A fitted model's guesses

When a (01-12)-oriented surface of C5Y8 (space group R-3m, No. 166) is calculated with ML-RPBE, the E_ads(H) from RPBE is -1.03 eV.
When the (112) surface of InAlP2 (space group P-4m2) is calculated with an ML model of the study of adsorption in HSE06 (starting from r²SCAN's structures), the ΔE_ads(HCOO) at the HSE06 level is -1.23 eV.
When a (015)-oriented surface of TiW3 (space group Immm, No. 71) is calculated with ML-RPBE, the E_ads(N) from RPBE is -2.26 eV.
When a (100)-oriented surface of Ag15Al2Ca2 (space group P-421m, No. 113) is calculated with ML-RPBE, the E_ads(H) from RPBE is -0.09 eV.
When a (112)-oriented surface of C2Ti3 (space group Fddd, No. 70) is calculated with an ML model of the study of adsorption in HSE06 (starting from r²SCAN's structures), the HSE06-calculated hydrogen adsorption energy ΔE_H is -1.28 eV.
When the (011) surface of Co6Ge2P (space group Amm2) is calculated with ML-r²SCAN, the oxygen adsorption energy calculated with the r²SCAN functional is -0.07 eV.
We ran ML-RPBE on a (110)-oriented surface of TiZn4 (space group Im-3m, No. 229) and found that its ΔE_OH* (RPBE) is -1.20 eV.
When a (0001)-oriented surface of Cu6GaNi2Si5Zr (space group P-3m1, No. 164) is calculated with an ML model of the study of adsorption in HSE06 (starting from r²SCAN's structures), the HSE06-calculated carbon adsorption energy ΔE_C is 3.88 eV.
When a (110)-oriented surface of Ir2RhSe4 (space group Pnnm, No. 58) is calculated with ML-RPBE, the ΔE_CO* (RPBE) is -1.53 eV.
When the (101) surface of NbBi (space group P4/mmm) is calculated with ML-RPBE, the ΔE_OH* (RPBE) is -1.02 eV.
We ran ML-RPBE on a (001)-oriented surface of I2Se2V (space group C2/m, No. 12) and found that its E_ads(H) from RPBE is 0.86 eV.
When the (201) surface of Mg8Ni7Ru2Ir7In8 (space group P-4m2) is calculated with ML-RPBE, the ΔE_OH* (RPBE) is -0.52 eV.
We ran ML-RPBE on a (100)-oriented surface of Au8K2Sb (space group C2/m, No. 12) and found that its E_ads(O) from RPBE is 1.33 eV.
When a (100)-oriented surface of B4Rh5Y2 (space group Fmmm, No. 69) is calculated with an ML model of the study of adsorption in HSE06 (starting from r²SCAN's structures), the HSE06-calculated oxygen adsorption energy ΔE_O is -2.40 eV.
We ran ML-RPBE on a (100)-oriented surface of P7Sn (space group P21/c, No. 14) and found that its E_ads(H) from RPBE is 0.50 eV.
We ran ML-r²SCAN on a (001)-oriented surface of Au2Pt2Ru (space group P4/nmm, No. 129) and found that its OOH adsorption energy using the regularized-restored SCAN (r²SCAN) functional is 4.47 eV.
We ran ML-RPBE on a (111)-oriented surface of CaMgPd12Sn12 (space group Pmmm, No. 47) and found that its E_ads(S) from RPBE is -0.86 eV.
When a (102)-oriented surface of O6RaSrZr2 (space group P42/mcm, No. 132) is calculated with ML-RPBE, the ΔE_CH3* (RPBE) is 1.50 eV.
We ran an ML model of the study of adsorption in HSE06+D4 (starting from r²SCAN+rVV10's structures) on a (10-10)-oriented surface of SnYb3 (space group P63/mmc, No. 194) and found that its adsorption energy of hydrogen from HSE06 with the D4 dispersion correction is -0.93 eV.
When the (001) surface of La3AlIn7 (space group Amm2) is calculated with ML-BEEF-vdW, on RPBE's structures, the E_ads(O) from BEEF-vdW is -1.60 eV.
When a (110)-oriented surface of CdGeMgO4 (space group Imma, No. 74) is calculated with an ML model of the study of adsorption in HSE06 (starting from r²SCAN's structures), the ΔE_ads(CO) at the HSE06 level is -0.47 eV.
We ran an ML model of the study of adsorption in HSE06 (starting from r²SCAN's structures) on a (010)-oriented surface of lead aluminate (PbAl2O4) (space group Amm2, No. 38) and found that its ΔE_ads(NH3) at the HSE06 level is -1.25 eV.
When a (001)-oriented surface of CMo4 (space group P4/nmm, No. 129) is calculated with ML-r²SCAN, the oxygen adsorption energy calculated with the r²SCAN functional is -0.96 eV.
We ran ML-RPBE on a (211)-oriented surface of RhSe3Y4 (space group I-43m, No. 217) and found that its ΔE_OH* (RPBE) is -2.09 eV.
We ran ML-r²SCAN on a (001)-oriented surface of AgGaTe4Zn2 (space group I-42m, No. 121) and found that its hydrogen adsorption energy calculated with the r²SCAN functional is 1.16 eV.
When a (110)-oriented surface of BrCoO6Sb (space group P1, No. 1) is calculated with an ML model of the study of adsorption in HSE06+D4 (starting from r²SCAN's structures), the adsorption energy of hydrogen from HSE06 with the D4 dispersion correction is -2.01 eV.
When a (001)-oriented surface of Ag2RuSi (space group P1, No. 1) is calculated with ML-r²SCAN, the hydrogen adsorption energy calculated with the r²SCAN functional is -0.05 eV.
We ran ML-RPBE on a (110)-oriented surface of ordered Zr0.5Hf0.5Zn2 (space group F-43m, No. 216) and found that its E_ads(O) from RPBE is -2.40 eV.
When the (21-31) surface of Co4Ga3Ge (space group R3) is calculated with ML-RPBE, the E_ads(O) from RPBE is 0.08 eV.
When a (110)-oriented surface of NiRuZr2 (space group Fm-3m, No. 225) is calculated with an ML model of the study of adsorption in HSE06+D4 (starting from r²SCAN's structures), the adsorption energy of hydrogen from HSE06 with the D4 dispersion correction is -1.13 eV.
We ran ML-RPBE on a (001)-oriented surface of Al6Mn2N3Ti4 (space group P21, No. 4) and found that its E_ads(N) from RPBE is -0.96 eV.
When a (112)-oriented surface of Mn3Se (space group Cmcm, No. 63) is calculated with ML-r²SCAN, the hydrogen adsorption energy calculated with the r²SCAN functional is -0.38 eV.